Surrogate-model predictions for materials that may not exist (not simulated directly)

We ran ML-r2SCAN+rVV10 on ordered Sn0.8Ge0.2S0.8Se0.2 (space group R3m) and found that its mn* parallel to the (001) plane is 0.263 mₑ.
When Na4GeTe4 (space group P-421c) is calculated with ML-r²SCAN, the mn* parallel to the (001) plane is 0.55 mₑ.